Properties predicted by machine learning:

TiTcTe2 (space group P63mc) / ML-DFT (r2SCAN) / cohesive energy of the solid: 4.3 eV per atom
GaCl2 (space group R3c) / ML-r2SCAN+rVV10 shifted to the HSE06 gap / lowest photon energy with direct absorption coefficient α_dir ≥ 1 μm⁻¹: 5.0 eV